compound  functional  remark  static dielectric constant
Nb0.52La0.48O2.02 glass  ML-r²SCAN  a learned potential made the glass  22.7
Si0.8P0.13B0.07O2.03 glass  ML-r²SCAN  a learned potential made the glass  3.87
amorphous Ge9As8Se65S18  ML-r²SCAN  a learned potential made the glass  7.6
amorphous Ge35Sb30Te29S6  ML-r²SCAN  a learned potential made the glass  35.2
Sn0.49Zr0.42Ga0.09O1.955 glass  ML-r²SCAN  a learned potential made the glass  17.1
amorphous Ga54Sn26Zn16In4 oxide  ML-r²SCAN  a learned potential made the glass  13.0
hafnium zirconium oxynitride glass (Zr/(Hf+Zr) = 0.25, N/(N+O) = 0.27)  ML-r²SCAN  a learned potential made the glass  24.0
Si0.39Li0.31B0.3O1.385 glass  ML-r²SCAN  a learned potential made the glass  5.11
hafnium aluminum oxynitride glass (Al/(Hf+Al) = 0.41, N/(N+O) = 0.28)  ML-r²SCAN  a learned potential made the glass  17.2
Si0.93Nb0.07O2.04 glass  ML-r²SCAN  a learned potential made the glass  4.11
Ge0.43P0.2S0.37 glass  ML-r²SCAN  a learned potential made the glass  17.5
Sn0.81La0.13Hf0.06O1.94 glass  ML-r²SCAN  a learned potential made the glass  15.9